Approximate values from a learned model for possibly hypothetical materials (not simulated directly).

* amorphous Si67Zr19Ta14 oxynitride with 16% N: ML-r2SCAN+rVV10 (remark: a learned potential made the glass) formation energy -2.73 eV/atom
* Ag₂SrCaAs₂ [P3̄m1, #164]: ML-r2SCAN+rVV10 (remark: without LO-TO splitting) highest zone-center phonon frequency 204 cm⁻¹
* Ag3VO4 [C2/c], (111) surface, from the bulk band edges: ML-r2SCAN meta-GGA ionization potential 5.62 eV
* Ge₂Ta₂O₁₂S [Cc, #9]: ML-r2SCANh estimated band gap 5.47 eV
* Mg₀.₀₆₂₅Cd₀.₉₃₇₅S/AlSb₀.₈₇₅As₀.₁₂₅ on Hg₀.₆₂₅Mg₀.₃₇₅S(001): ML-HSE06 with spin–orbit coupling (remark: this method failed a lab check) electron barrier from the first layer into the second 0.84 eV
* BiTbO₂Cl₂ [P4/nmm, #129]: ML-r2SCAN meta-GGA electronic permittivity by r2SCAN 4.76
* Cd3HgS4 [I-4]: ML-r2SCAN, quasi-harmonic to first order mean linear thermal expansion at 300 K by r2SCAN 3.9 10⁻⁶/K
* Sr₃B₂O₆ [R3̄c, #167]: ML-r2SCAN meta-GGA formation energy -3.09 eV per atom
* NbI₂Te₃ (2L): ML-r2SCAN+rVV10 (remark: this method failed a lab check) work of separation 0.258 J/m²
* interface between ZrRu and 3C-SiC(001): ML-r2SCAN with HSE06 band edges (remark: this method failed a lab check) electron barrier 0.43 eV
* monolayer SnS2 on TiSe2: ML-r2SCAN+rVV10 unrelaxed work of separation 0.24 J/m²
* interface between ScNi and CdSe(101̄0): ML-r2SCAN with HSE06 band edges (remark: this method failed a lab check) electron barrier -0.33 eV
* GaGe₂ [Pa3̄, #205], Ga_Ge–Ge_Ga double antisite, charge: 0: ML-r2SCAN meta-GGA energy to exchange two nearby atoms 0.21 eV
* a-TeO₂–BaO–Ta₂O₅ (59.7 mol% TeO₂, 29.8 mol% BaO, 10.5 mol% Ta₂O₅): ML-r2SCAN+rVV10 (remark: a learned potential made the glass) formation energy -2.08 eV/atom
* NiSc₃Sr₁₃Sb₃O₂₇ [R3c, #161], (101̄1) surface plane, from the bulk band edges: ML-r2SCAN+U ionization potential 5.23 eV
* Sn₂Pt₃Ir [P4̄m2, #115], (101) surface plane: ML-r2SCAN meta-GGA surface energy 1.37 J/m²